# Learned estimates of DFT results (not first-principles results)

## Ba2 O3 Sr1 (Immm, no. 71), Li_Sr
ML-r2SCAN with HSE06 band edges results
remark: further charges may be stable
acceptor level (0/-1) above Ev: 0.5 eV

## Fe3Ni gate on Al2O3
ML-r²SCAN results
remark: a learned potential made the glass; this method failed a lab check
effective work function: 4.4 eV

## Sn2SeS (P21/m), (10-1) surface, from the bulk band edges
ML-r2SCAN+rVV10 results
valence band maximum below the vacuum level: 4.7 eV

## F1 Hf2 Mg1 N3 (R-3m, no. 166), (0001) surface plane, from the bulk band edges
ML-HSE results
valence band maximum below the vacuum level: 5.2 eV

## Cu1 Ga1 S1 Te1 (Cc, no. 9), As_S
ML-r2SCAN with HSE06 band edges results
remark: further charges may be stable
acceptor level (0/-1) above Ev: 0.2 eV

## La1 Mg2 P3 Zn1 (P6_3/mmc, no. 194), temperature: 300
ML-r2SCAN+rVV10 results
direction-averaged phonon thermal conductivity of the isotopically pure crystal at room temperature from the Boltzmann transport equation with r2SCAN: 7 W/(m K)

## TiNbAlB6 (P-6m2), (11-22) surface
ML-r²SCAN results
vacuum work function: 4.4 eV

## amorphous Ti57In43 oxide
ML-r²SCAN results
remark: a learned potential made the glass
static relative permittivity εr: 24

## V3Ti gate on ZrO2
ML-r²SCAN results
remark: a learned potential made the glass
work of separation with slabs frozen at the interface geometry: 4.2 J/m^2

## Pt1 Sn1 Sr1 (P-6m2, no. 187), (0001) surface plane
ML-r²SCAN results
vacuum work function: 1.9 eV

## B2 Be1 S4 (I-4, no. 82), (102) surface plane
ML-r2SCAN+rVV10 results
surface energy per unit area: 0.8 J/m^2

## non-crystalline Si0.66Y0.34O1.33N0.33
ML-r2SCAN+rVV10 results
remark: a learned potential made the glass
density ρ: 3.6 g/cm³